Rough figures, taken from calculations and perturbed at random

hexagonal La2O3, vacant O site next to an empty O lattice site
functional: approximate HSE06
binding energy (positive if they attract) (between neutral defects): 0.22 eV

zinc-blende GaAs, S_As-Zn_Ga pair
functional: approximate HSE06
binding energy at E_F = the conduction band's bottom: 0.31 eV

β-Si3N4, Al_Si-Ge_Si complex
functional: approximate HSE06
binding energy of the pair in charge state 0: 0.16 eV

wurtzite GaN, Al on Ga's site next to C on Ga's site
functional: approximate HSE06
binding energy for Al_Ga(0) + C_Ga(+2) → Al_Ga–C_Ga(+2): -0.01 eV

bulk 2H-MoS2, complex of F in place of one S atom and a vacant Mo site
functional: approximate HSE06
binding energy (positive if they attract) (F_S(0) + v_Mo(-1) → F_S–v_Mo(-1)): 2.56 eV

zinc-blende SiGe, B_Si-B_Si complex, an ordered alloy
functional: approximate HSE06
remark: B_Si–B_Si(-2) can rearrange into a lower defect; B_Si(-1) can rearrange into a lower defect
pair binding energy for a Fermi level at mid-gap: -0.33 eV

Cu2O (space group Pn-3m), Cl_O-Cl_O pair
functional: approximate HSE06
remark: the host may rearrange around Cl_O(-1)
pair binding energy at total charge 0: 1.05 eV

monoclinic HfO2, Nb on Hf's site next to S on O's site
functional: approximate HSE06
remark: a level of Nb_Hf–S_O may be missing
equilibrium binding energy at mid-gap: 0.08 eV

diamond cubic Si, Sn on Si's site next to Sn on Si's site
functional: approximate HSE06
binding energy of the pair in charge state 0: 0.11 eV

bixbyite Y2O3, Hf on Y's site next to Zr on Y's site
functional: approximate HSE06
E_B (neutral): 0.31 eV

4H-SiC, Ga substituting for Si paired with substitutional Ga on the Si sublattice
functional: approximate HSE06
binding energy associated with Ga_Si(-1) + Ga_Si(-1) → Ga_Si–Ga_Si(-2): -0.42 eV

cubic GaP, Cd_Ga-S_P complex
functional: approximate HSE06
binding energy (positive if they attract) (between neutral defects): 2.64 eV

sinoite (Si2N2O), B_Si-F_O complex
functional: approximate HSE06
binding energy (positive if they attract) (B_Si(-1) + F_O(+1) → B_Si–F_O(0)): 2.64 eV

zinc-blende InP (space group F-43m), Cd on In's site next to a vacancy of In
functional: approximate HSE06
remark: Cd_In–v_In(0) can rearrange into a lower defect; the host may rearrange around Cd_In–v_In(0); Cd_In–v_In can rearrange into a lower defect; v_In(0) can rearrange into a lower defect; the host may rearrange around v_In(0); v_In can rearrange into a lower defect
E_B (neutral): 1.92 eV

InGaZnO4 (space group P2/m), W-on-In substitution next to Li at a site normally held by Zn, an ordered alloy
functional: approximate HSE06
binding energy of the pair in charge state +1: 1.41 eV

α-quartz SiO2, nearest-neighbour pair of a single Hf atom replacing Si and Hf on the Si sublattice
functional: approximate HSE06
energy gain upon Hf_Si(-1) + Hf_Si(0) → Hf_Si–Hf_Si(-1): 0.48 eV